A fitted model's guesses for real and hypothetical materials (not calculations):

| compound | space group | functional | remark | result |
|---|---|---|---|---|
| P4₁2₁2 MgAs₄(100)/Pnma Ca₃SiO(001) | - | ML-r2SCAN+rVV10 | this method failed a lab check | work of separation 1.35 J/m² |
| orthorhombic GaCoNb | Pnma | ML-r²SCAN | - | plasma frequency 2.42 eV |
| WRh3 on O-terminated diamond(111) | - | ML-r2SCAN with HSE06 band edges | this method failed a lab check | electron barrier 3.69 eV |
| Ba(110) on Zr-ended ZrB2(0001) (aluminium diboride structure) | - | ML-r2SCAN+rVV10 | this method failed a lab check | work of separation 1.70 J/m² |